ML-hybrid DFT (HSE06) gives LaCa2NbN4 (Pmn21) a predicted bandgap energy of 3.27 eV.
ML-hybrid DFT (HSE06) predicts that Ru₂CoAm₂SF₁₅ (P2₁) has a predicted bandgap energy of 1.45 eV.
ML-hybrid DFT (HSE06) gives Pd₂BaSi (P6₃/mmc) a predicted bandgap energy of 0.00 eV.
ML-HSE06+D3 gives Bi₄CuNiBe₂Sm₂ (R3m) (remark: 4f levels left out) a predicted bandgap energy of 0.00 eV.
ML-hybrid DFT (HSE06) predicts that Ca₇TeBr₁₂ (R3̄) has a predicted bandgap energy of 4.89 eV.
ML-hybrid DFT (HSE06) predicts that GdPdSi (P63/mmc) has a predicted bandgap energy of 0.00 eV.
ML-hybrid DFT (HSE06) predicts that ZrSi₄Se₈ (P3) has a predicted bandgap energy of 1.69 eV.
an ML model of an optimally tuned hybrid with spin-orbit coupling predicts that Bi₂Sr₇S₁₀ (C2) has a predicted bandgap energy of 2.51 eV.
ML-hybrid DFT (HSE06) gives CuAl3O5 (P21/m) a predicted bandgap energy of 3.87 eV.
ML-hybrid DFT (HSE06) gives tin(II) tungstate (C2/c) a predicted bandgap energy of 2.92 eV.
ML-hybrid DFT (HSE06) predicts that NaCuPaS3 (Cmcm) has a predicted bandgap energy of 2.17 eV.
ML-hybrid DFT (HSE06) predicts that NiPt2Te2 (C2/c) has a predicted bandgap energy of 0.00 eV.
ML-hybrid DFT (HSE06) gives NiMn2F6 (P42/mnm) a predicted bandgap energy of 4.84 eV.
ML-DD-r2SCANH with spin-orbit coupling predicts that SnTe₁₅O₃₂ (Cm) has a predicted bandgap energy of 4.58 eV.
ML-HSE06 with spin-orbit coupling gives Ag3GaSnO5 (P-1) a predicted bandgap energy of 1.48 eV.
ML-GW (G₀W₀@HSE06) gives copper germanium sulphide (Cmc2₁) a predicted bandgap energy of 1.27 eV.